Estimates for ideal, clean interfaces

When TiRe(100) [Pm3̄m] on a Zn₂V₂O₇(110) [C2/m] substrate is calculated with ML-r²SCAN+rVV10 (remark: this method failed a lab check: work of separation), the work of separation W_sep is 2.66 J/m2.
We ran ML-r²SCAN+rVV10 on FeNi₃(110) [Pm3̄m] on a Ru(101̄1) [P6₃/mmc] substrate and found that its work of separation W_sep is 5.13 J/m2.
When a CoAl(110)/VC(110) stack is calculated with ML-r²SCAN+rVV10 (remark: this method has passed no lab check, and failed one on pairs that react), the work of separation W_sep is 4.29 J/m2.
We ran ML-r²SCAN+rVV10 on ZnAl₂S₄(100) [Fd3̄m] on a KI(100) [Fm3̄m] substrate and found that its work of separation W_sep is 0.29 J/m2.
We ran ML-r²SCAN+rVV10 on Im-3m K(110) on P4/mmm TaRu(101) and found that its work of separation W_sep is 1.11 J/m2.
When P6222 NbGe2(0001) on Pm-3m PdCu3(111) is calculated with ML-r²SCAN+rVV10, the work of separation W_sep is 3.34 J/m2.
When TaN(100) [Fm3̄m] on a NbIr₃(110) [Pm3̄m] substrate is calculated with ML-r²SCAN+rVV10, the work of separation W_sep is 4.18 J/m2.
We ran ML-r²SCAN+rVV10 on W(110) [Im3̄m] on a MgSb₂O₆(001) [P4₂/mnm] substrate (remark: this method failed a lab check: work of separation) and found that its work of separation W_sep is 4.31 J/m2.
We ran ML-r²SCAN+rVV10 on a Sr(111)/rutile-structured GeO₂(101) stack (remark: this method failed a lab check: a work of adhesion's change between two substrates) and found that its work of separation W_sep is 3.56 J/m2.
When NiB(111) [Cmcm] on a NiAl(110) [Pm3̄m] substrate is calculated with ML-r²SCAN+rVV10, the work of separation W_sep is 3.36 J/m2.
We ran ML-r²SCAN+rVV10 on FePt(001) [P4/mmm] on a SrPd₅(101̄0) [P6/mmm] substrate and found that its work of separation W_sep is 3.78 J/m2.
When a Pt(111)/LiGaO₂(100) stack is calculated with ML-r²SCAN+rVV10 (remark: this method failed a lab check: a work of adhesion's change between two substrates), the work of separation W_sep is 2 J/m2.